{"compound": "Pr11Ni4Sb9", "space_group": "Cmmm", "method": "ML-r²SCAN", "remark": "4f levels left out", "estimated VBM–CBM gap [eV]": 0.00}
{"compound": "BeAl2VO6", "space_group": "Pnma", "method": "ML-r2SCAN+U", "estimated VBM–CBM gap [eV]": 1.39}